Compound, Method, Interlayer distance at the interface [Å]
Li(110) on Y2SiO5(001) (X2 oxyorthosilicate structure), ML-r²SCAN+rVV10, 1.66